Neither calculated nor measured, every value below is a machine-learned model's estimate of what the named method would find. Some random noise has been added.

Based on ML-predicted HSE06, the pair binding energy for a defect pair in Si2N2O with an interstitial Zr atom next to interstitial H (remark: all defects neutral) is estimated at about 2.5 eV.
We consider a defect pair in ZrO2 (P21/c) with the B_i defect next to the W-on-Zr substitution, for which the ML-predicted HSE06 pair binding energy (energy of the isolated neutral defects minus that of the neutral pair) is 2.9 eV.
Note that the ML-predicted HSE06 binding energy for Co at an interstitial site and interstitial Cl side by side in SnO2 (remark: all defects neutral) is about 2.00 eV.
Question: For θ-Al2O3 containing an interstitial Al atom and the N-on-O substitution as nearest neighbours, what is the binding energy (energy released when two neutral defects form a neutral pair) in ML-predicted HSE06? Answer: about 5.8 eV.
For the 1NN complex of the F-on-O substitution with one Mo atom in place of a host Zr atom in monoclinic ZrO2, the ML-predicted HSE06 pair binding energy (neutral charge states, negative if unbound) is 3.5 eV.
If you need the defect-pair binding energy (all species neutral, positive for attraction) for the first-neighbour pair formed by Nb occupying one In site and As occupying one O site in bixbyite In2O3, ML-predicted HSE06 gives 1.0 eV.
Based on ML-predicted HSE06, the defect binding energy (pair and separate parts all uncharged, positive means bound) for the Si_Zn substitutional defect directly beside an interstitial H atom in wurtzite ZnO is estimated at 0.9 eV.
The ML-predicted HSE06 functional places the neutral-pair binding energy (positive when the pair is more stable than its separate neutral parts) for a pair of adjacent defects in InGaAs2 (P-4m2) comprising Si substituting for Ga and substitutional Al on the In site at 0.44 eV.
The entry for the Cr_i defect and H substituting for F on neighbouring sites in fluorite CaF2 (remark: all defects neutral) records the ML-predicted HSE06 defect-pair binding energy as 4.33 eV.
Entry for Co on the W sublattice immediately neighbouring interstitial H in bulk 2H-WSe2 (remark: all defects neutral): ML-predicted HSE06 defect-pair binding energy = 1.2 eV.
Next is Cl at a site normally held by O and Ga on the Mg sublattice on neighbouring sites in rock-salt MgO, where ML-predicted HSE06 puts the complex binding energy (sum of the two neutral formation energies minus that of the neutral pair) at 0.92 eV.
In the ML-predicted HSE06 description of In substituting for Ga directly beside the Au-on-Ga substitution in GaSb, the pairing energy (isolated neutral defects minus neutral pair, positive if bound) is 0.27 eV.
For the defect-defect binding energy for one Ag atom in an interstitial position in the first coordination shell of the P_N substitutional defect in Si3N4 (remark: all defects neutral), the ML-predicted HSE06 value is about 0.7 eV.
The ML-predicted HSE06 result for the neutral binding energy (referenced to the two isolated neutral defects, positive if pairing is favoured) of the nearest-neighbour pair of the Sb-on-Mo substitution and the Mo vacancy in monolayer MoTe2 is about 0.6 eV.
In ML-predicted HSE06, the defect binding energy (pair and separate parts all uncharged, positive means bound) associated with the centre in monolayer WS2 resulting from the capture of an added Au atom on top of the layer by a vacancy left by a missing W atom is 2.6 eV.
